Machine-learning estimates, not calculations

cubic InAs (111)A covered by delafossite PtCoO2 (0001) was studied in ML-estimated r2SCAN+rVV10 (remark: this method failed a lab check: work of separation), where its interfacial work of separation equals 3.75 J/m^2.

Within ML-estimated r2SCAN+rVV10, tetragonal MnF2 (110) covered by trigonal PtSe2 (0001) (remark: this method failed a lab check: work of separation) is found to have an interfacial work of separation of 0.31 J/m^2.

hexagonal SrPd5 (10-10) covered by orthorhombic BaPd (010) was studied in ML-estimated r2SCAN+rVV10, where its interfacial work of separation equals 2.15 J/m^2.

Within ML-estimated r2SCAN+rVV10, monoclinic TaAs2 (10-1) covered by tetragonal TiAl (110) is found to have an interfacial work of separation of 2.23 J/m^2.

Within ML-estimated r2SCAN+rVV10, B2 TbMg (100) covered by fcc Th (100) is found to have an interfacial work of separation of 2.04 J/m^2.

Within ML-estimated r2SCAN+rVV10, orthorhombic Na2PtO2 (011) covered by rhombohedral ScAlCO (01-12) is found to have an interfacial work of separation of 1.24 J/m^2.

Within ML-estimated r2SCAN+rVV10, cubic YZn (100) covered by C15 MgCu2 (100) is found to have an interfacial work of separation of 2.86 J/m^2.

a film of TiAl (101) on baddeleyite-type ZrO2 (111) was studied in ML-estimated r2SCAN+rVV10 (remark: this method failed a lab check: a work of adhesion's change between two substrates), where its interfacial work of separation equals 1.77 J/m^2.

cubic LaSn3 (111) covered by β′-TaRu (110) was studied in ML-estimated r2SCAN+rVV10, where its interfacial work of separation equals 2.93 J/m^2.

Within ML-estimated r2SCAN+rVV10, I222 Ag2BaSnSe4(001) on R-3m AgScO2(01-12) is found to have an interfacial work of separation of 0.46 J/m^2.

Within ML-estimated r2SCAN+rVV10, 4H-CdBr2 (0001) [4H polytype] covered by hexagonal WN (0001) (remark: this method failed a lab check: work of separation) is found to have an interfacial work of separation of 0.41 J/m^2.

cubic LaH2 (110) covered by WC-type MoP (10-10) was studied in ML-estimated r2SCAN+rVV10, where its interfacial work of separation equals 2.25 J/m^2.

Within ML-estimated r2SCAN+rVV10, I-42m Zr3GeO8(001) on I4/mcm Ba3SiO5(112) is found to have an interfacial work of separation of 0.57 J/m^2.

Within ML-estimated r2SCAN+rVV10, CsCl-type LiTl (110) covered by tetragonal TaP (001) is found to have an interfacial work of separation of 2.63 J/m^2.

bcc Li (100) covered by orthorhombic Zr2Se (110) was studied in ML-estimated r2SCAN+rVV10, where its interfacial work of separation equals 1.54 J/m^2.

fergusonite PrNbO4 (22-1) covered by cubic AlP (111)A was studied in ML-estimated r2SCAN+rVV10, where its interfacial work of separation equals 1.47 J/m^2.

NaCl-type ThGe (100) covered by TaN (11-20) (P-62m) was studied in ML-estimated r2SCAN+rVV10, where its interfacial work of separation equals 2.09 J/m^2.

orthorhombic CaTiO3 (001) covered by half-Heusler DyNiSb (110) was studied in ML-estimated r2SCAN+rVV10, where its interfacial work of separation equals 1.42 J/m^2.

a film of Ce (001) on KCl (110) was studied in ML-estimated r2SCAN+rVV10 (remark: this method failed a lab check: a work of adhesion's change between two substrates), where its interfacial work of separation equals 0.53 J/m^2.

Within ML-estimated r2SCAN+rVV10, P21/c MoO2(100) on Pm-3m CoAl(110) is found to have an interfacial work of separation of 2.17 J/m^2.

Imm2 Cu2SnTe3(010) on Pbam Pb3O4(100) was studied in ML-estimated r2SCAN+rVV10 (remark: this method failed a lab check: work of separation), where its interfacial work of separation equals 0.37 J/m^2.

orthorhombic CaZrO3 (100) covered by rhombohedral SrCN2 (01-12) was studied in ML-estimated r2SCAN+rVV10, where its interfacial work of separation equals 1.29 J/m^2.

Within ML-estimated r2SCAN+rVV10, hexagonal WSe2 (0001) covered by rhombohedral Zr3O (11-23) (remark: this method failed a lab check: work of separation) is found to have an interfacial work of separation of 1.18 J/m^2.

Within ML-estimated r2SCAN+rVV10, Pm-3m RuAl(110) on Cc Cu2GeS3(010) (remark: this method failed a lab check: work of separation) is found to have an interfacial work of separation of 2.54 J/m^2.

Within ML-estimated r2SCAN+rVV10, hexagonal BeO (10-10) covered by fcc Pt (100) (remark: this method failed a lab check: work of separation) is found to have an interfacial work of separation of 1.33 J/m^2.

Within ML-estimated r2SCAN+rVV10, Pnma HfSi(210) on P4/mmm NbIr(110) is found to have an interfacial work of separation of 4.15 J/m^2.

Within ML-estimated r2SCAN+rVV10, hexagonal MoTe2 (0001) covered by cubic LaRh2 (111) (remark: this method failed a lab check: work of separation) is found to have an interfacial work of separation of 1.25 J/m^2.

Within ML-estimated r2SCAN+rVV10, R-3m CuRhO2(11-20) on P63mc BeO(10-10) is found to have an interfacial work of separation of 1.22 J/m^2.

a film of Ti (0001) on Nb2C (0001) was studied in ML-estimated r2SCAN+rVV10 (remark: this method has passed no lab check, and failed one on pairs that react), where its interfacial work of separation equals 4.8 J/m^2.

zircon-type NbBO4 (100) covered by fcc Ag (110) was studied in ML-estimated r2SCAN+rVV10 (remark: this method failed a lab check: work of separation), where its interfacial work of separation equals 0.81 J/m^2.

Within ML-estimated r2SCAN+rVV10, orthorhombic Na2PtO2 (011) covered by hcp Lu (10-10) (remark: this method failed a lab check: work of separation) is found to have an interfacial work of separation of 1.4 J/m^2.

Within ML-estimated r2SCAN+rVV10, P-3m1 Sb2Te(0001) on I-4 Ni3P(110) is found to have an interfacial work of separation of 1.2 J/m^2.